Ba2GaHAs4O14 (C2/c) / ML-DFT-HSE06 / birefringence magnitude: 0.031
C8H12N2O3 (P21) / ML-DFT-r2SCAN / birefringence magnitude: 0.162
CaMg3HfN4 (I41/a) / ML-r²SCANh, of the electrons alone, at long wavelengths / birefringence magnitude: 0.035
AlGaSSe2 (Immm) / ML-DFT-HSE06 / birefringence magnitude: 0.188
Cu2S (Pn-3m) / ML-DFT-HSE06 / birefringence magnitude: 0.000
O8Sn3V2 (P21/c) / ML-DFT-HSE06 / birefringence magnitude: 0.128
AgHo3Li3S8Tb (P-1) / ML-DFT-r2SCAN / birefringence magnitude: 0.100
AlAgGe4Se10 (I-4) / ML-DFT-HSE06 / birefringence magnitude: 0.047
AsCdLiO4 (Pna21) / ML-DFT-r2SCAN / birefringence magnitude: 0.031
LiIn3O5 (Pbam) / ML-r²SCAN, of the electrons alone, at long wavelengths / birefringence magnitude: 0.030
Li8SiO6 (octalithium silicate) (P63cm) / ML-HSE06, of the electrons alone, at long wavelengths / birefringence magnitude: 0.005
cesium gallium phosphide (CsGaP2) (Cmme) / ML-DFT-HSE06 / birefringence magnitude: 0.520
rubidium zinc sulfide (Rb2Zn3S4) (Ibam) / ML-r²SCAN, of the electrons alone, at long wavelengths / birefringence magnitude: 0.131
Ag2MgS2Se2Si (C2) / ML-DFT-r2SCAN / birefringence magnitude: 0.092
Co2Cu2InO12PtTe (P-1) / ML-DFT-HSE06 / birefringence magnitude: 0.569
scandium aluminum oxide (Sc2Al4O9) (C2/m) / ML-r²SCANh, of the electrons alone, at long wavelengths / birefringence magnitude: 0.047
strontium cerium sulfide (Sr2CeS4) (Pbam) / ML-DFT-HSE06 / birefringence magnitude: 0.171
B5F3O7Sr (Cmc21) / ML-DFT-HSE06 / birefringence magnitude: 0.075
AtFr3O3Te (P3) / ML-r²SCAN+U and HSE06 / birefringence magnitude: 0.049
NH4Al(CO3)(OH)2 (ammonium aluminum carbonate hydroxide) (Pnma) / ML-DFT-HSE06 / birefringence magnitude: 0.062
LaScO3 (lanthanum scandate) (Pnma) / ML-DFT-HSE06 / birefringence magnitude: 0.038
rubidium molybdenum oxide (Rb6Mo2O9) (Fm-3m) / ML-DFT-HSE06 / birefringence magnitude: 0.000
MnZrSb2O8 (Cmmm) / ML-DFT-HSE06 / birefringence magnitude: 0.147
Pb3O(SO4)2 (Cmcm) / ML-HSE06, of the electrons alone, at long wavelengths / birefringence magnitude: 0.046